ML-r2SCAN gives Ba2PtTiO6 (Fm-3m) a compression modulus of 181 GPa.
ML-r2SCAN+rVV10 gives amorphous 54SiO2·46TiO2 (remark: a learned potential made the glass) a modulus of elasticity in tension of 70 GPa.
ML-r2SCAN with HSE06 band edges gives a PdGa/AlP(001) stack (remark: this method failed a lab check) an n-type Schottky barrier of 0.88 eV.
ML-r2SCAN gives Ba4PdPt3Si4 (P4mm) a shear modulus of 20.2 GPa.
ML-HSEsol gives Ag16In8Sc8PoSe31 (P1) an enthalpy of formation of -0.85 eV per atom.
ML-HSE06 gives GaCrSe3 (R3m) an estimated band gap Eg of 1.45 eV.
ML-r2SCAN+U gives Ba2Ca2EuCr3PbI21 (P31c) (remark: without LO-TO splitting) an ω_max(Γ) of 215 cm-1.
ML-r2SCAN gives Al2GeS (Pna2_1) a compression modulus of 67 GPa.
ML-r2SCAN predicts that the Fe–Mn antisite pair in Ca4Mn3Fe2Au3 (P-62m) (charge: 0) has an energy required to interchange two atoms on nearby lattice sites of 0.08 eV.
ML-r2SCAN predicts that Sr2MgAg3Sn4 (P-4m2) has an estimated band gap Eg of 0.00 eV.
ML-r2SCAN predicts that Hf3Ni4Si2 (R3) has an enthalpy of formation of -0.71 eV per atom.
ML-r2SCAN gives a Ni4Pd5(100) slab (I4/mmm) a workfunction of 4.58 eV.